Estimates, from a fitted model

For each compound: ML-estimated volume per atom V₀ [Å^3]; ML-estimated formation enthalpy [eV/atom]; ML-estimated coefficient of linear thermal expansion [10⁻⁶/K]; ML-estimated shear modulus G [GPa]; ML-estimated thermal conductivity [W/(m K)]
LaNbSe4: 25.3, -1.40, 12.2, 25, 0.9
KAuS4: 25.0, -0.43, 28.3, 10, 1.3
Cs2Cu2SnSe4: 29.3, -0.79, 23.1, 13, 0.64
ZnGa3: 18.61, -0.05, 18.1, 35, 55
Bi4NO8F: 15.21, -1.16, 18.2, 24, 0.70
CoSb2Se4: 24.4, -0.30, 15.5, 13, 1.1
Tb3GaS6: 22.5, -2.00, 11.1, 33, 1.6
TaInS2O8: 13.94, -1.90, 14.7, 23, 2.1